According to ML-r²SCAN+rVV10, C6H10Br2F2CuN8 (space group P21/c) has a formation enthalpy of -0.24 eV per atom. According to ML-DFT-HSE06, pyrite-type copper diselenide has a predicted VBM–CBM gap of 0.00 eV. According to ML-DFT-r2SCAN, Zr3Pd2Si9 (space group Immm) has an ωp of 3.08 eV. According to ML-DFT-r2SCAN, Y2Co2Bi (space group P4/mbm) has a predicted VBM–CBM gap of 0.00 eV. According to ML-DFT-r2SCAN, a neutral Al vacancy (V_Al) in UAl3 (uranium trialuminide) (space group I4/mmm) (aluminum-rich environment) has an E_form of 1.83 eV. At the ML-r²SCAN+rVV10 level, amorphous Ge0.13Te0.43S0.44 (remark: a learned potential made the glass) shows a mass density ρm of 4.18 g/cc. At the ML-HSEsol level, H4HgS3 (space group P-4m2) shows a predicted VBM–CBM gap of 2.78 eV. According to ML-DFT-r2SCAN, the (100) surface of LaYFe2Ge4 (space group Pm) has a work function φ of 3.37 eV. According to ML-r²SCAN+rVV10, the interface between Pd(111) and TiAl-ended antiperovskite-type Ti3AlN(111) (remark: this method failed a lab check) has a work of interfacial separation per unit area of 5.52 J/m2. At the ML-r²SCAN+rVV10 level, Si2C3H6Cl4 (space group P-1) shows a predicted VBM–CBM gap of 5.59 eV. According to ML-DFT-r2SCAN, the (11-20) surface plane of In3Au2Cs (space group R-3m) has a work function φ of 3.25 eV. At the ML-r²SCAN+rVV10 level, amorphous Ge0.22Sb0.36Se0.42 (remark: a learned potential made the glass) shows a ΔE_form of -0.07 eV per atom.